ML estimates for real and hypothetical materials (not simulated directly).

Task: estimate the ML-r²SCANh result for SrV₂O₆ in #147.
Answer: predicted band gap 3.82 eV

Q: What does ML-DFT-r2SCAN give for the (211) face of Ni?
A: The adsorption energy of H2O by r2SCAN is -0.60 eV.